Note: every value here is a machine-learned estimate of the named method's result; none was calculated or measured. Some random noise has been added.

Next is a pair of adjacent defects in fluorite CeO2 comprising one As atom in place of a host O atom and interstitial Cr, where ML-estimated HSE06 puts the binding energy (neutral pair relative to its separate neutral parts, positive if bound) at 1.9 eV.
ML-estimated HSE06 binding energy for the Pd_i defect directly beside the Pd interstitial in β-Si3N4 (remark: all defects neutral): about 1.67 eV.
The predicted interfacial segregation energy (energy at the preferred interface site, taking the semiconductor interior as zero) for the Ti3Cu4 (relaxed from COD 1525233)/Ge(001) interface with an extra Cl atom between lattice sites (remark: an idealized interface), using ML-estimated r2SCAN, is -2.51 eV.
System: the La_Ge substitutional defect immediately neighbouring an extra S atom between lattice sites in germanium; functional: ML-estimated HSE06; binding energy (cost of moving the two defects far apart, all species neutral): 2.06 eV.
Going by ML-estimated HSE06, the defect-pair binding energy for the Si-on-Al substitution as a nearest neighbour of one vanadium atom in an interstitial position in AlN (P63mc) (remark: all defects neutral) should be 0.7 eV.
ML-estimated r2SCAN+rVV10 relaxed separation work for Pt3Sn(111) on PbO(001) (litharge structure) with S at 3/4 monolayer coverage trapped beneath the film (remark: this method failed a lab check: a work of adhesion's change between two substrates): about 0.80 J/m2.
For Te occupying one O site directly beside Fe occupying one Zn site in wurtzite ZnO (remark: all defects neutral), the ML-estimated HSE06 binding energy is about 0.6 eV.
The ML-estimated r2SCAN+rVV10 value of the relaxed adhesion energy (work per area to split the interface, minimized over which surface keeps the impurity) for Ir(111) on OsO2(110) (rutile structure) with 5.0 atoms of B per square nanometre trapped beneath the film (remark: this method has passed no lab check, and failed one on pairs that react) is about 3.2 J/m².
